Within ML-r2SCAN meta-GGA, a ScPd/Si(111) Schottky contact, with segregated O is found to have an interfacial energy of -1.21 J/m².

Within ML-r2SCAN+rVV10 with HSE06 band edges, InSe(0001) [P-6m2] grown on trigonal CaMg2Sb2(0001) is found to have a barrier height for holes going from InSe to CaMg2Sb2 of -1.58 eV.

BaCaLaAlSe5 (Fmmm) was studied in ML-TASK, where its predicted bandgap energy equals 2.32 eV.

a Fe3Si/Si(001) Schottky contact, with segregated Er was studied in ML-r2SCAN with HSE06 band edges (remark: this method failed a lab check; 4f levels left out), where its n-SBH equals 0.32 eV.

An oxygen-site vacancy in Fe2O2S (#164) was studied in ML-HSE06 hybrid DFT (remark: further charges may be stable), where its acceptor level (-/0) above E_v equals 1.53 eV.

Within ML-r2SCAN meta-GGA, Ga3AsSe3 (Cm) is found to have an ε_∞ of 8.01.

Within ML-HSE06 hybrid DFT, Nb on Ba's site in BaGe6N8 (Imm2) (remark: further charges may be stable) is found to have a donor level (0/+) above E_v of 2.36 eV.

Sc2O3-doped MgO glass (12.4 mol% Sc2O3) was studied in ML-HSE06 hybrid DFT (remark: a learned potential made the glass), where its predicted bandgap with tail states equals 4.57 eV.

Within ML-HSE06 hybrid DFT, CoTeS (#198) is found to have a predicted bandgap energy of 0.00 eV.

Within ML-r2SCAN meta-GGA, SnO2-WO3-In2O3 glass (molar ratio 77.7:16:6.4) (remark: a learned potential made the glass) is found to have a low-frequency dielectric constant of 14.8.

Within ML-r2SCAN meta-GGA, K3B2(PO4)3 (#15) is found to have an average electron effective mass of 0.57 mₑ.

C2H2ClN3 (#61) was studied in ML-HSE06 hybrid DFT, where its predicted bandgap energy equals 5.52 eV.

the SrSnO3/K0.5Ag0.5TaO3 heterojunction, strained to PrScO3 (001) was studied in an ML model of a dielectric-dependent hybrid + SOC (remark: this method failed a lab check), where its barrier height for holes going from SrSnO3 to K0.5Ag0.5TaO3 equals -0.76 eV.

Within ML-r2SCAN meta-GGA, Te46S43Ge11 glass (remark: a learned potential made the glass) is found to have a low-frequency dielectric constant of 18.0.

NbB on Ga2AsP(110) was studied in ML-r2SCAN with HSE06 band edges (remark: this method failed a lab check), where its n-SBH equals 0.97 eV.

the Zr-terminated SrZrO3(101)/Al3Sc(111) interface was studied in ML-r2SCAN+rVV10 (remark: this method failed a lab check), where its W_sep equals 1.31 J/m².